Estimates, from a fitted model

Columns: ML-estimated bulk modulus [GPa]; ML-estimated Debye temperature [kelvins]; ML-estimated formation energy [eV/atom]
Mg0.982Ba0.018O2H2 [P-3m1], 41 566 -1.9
In₂Sn₂O₇ [Fd3̄m, no. 227], 200 475 -1.9
Al₀.₆₈Fe₀.₁₂Co₆.₃₂W₀.₈₈, 210 455 -0.09
Si₀.₁₅Sn₀.₈₅Te, 33 178 -0.29
Ga₁.₈Cu₀.₁S₂.₉, 49 310 -0.9
CrS2, 59 382 -0.76
Ta₂Pd₄O₉, 180 360 -1.7
Co₄C₃, 250 540 0.14
MgAs₂, 41 267 -0.41
ScC2, 130 536 -0.29
Y₀.₂Pr₀.₈As, 78 292 -1.6
Na₉Ni₂O₇ [Pca2₁, no. 29], 55 400 -1.5
NiP₂Se₆, 25 176 -0.22
Sr3ZnTa2Se9, 48 197 -1.4
Ca₂Y₂HfS₇, 66 313 -2.3
W₂P₃, 220 486 -0.45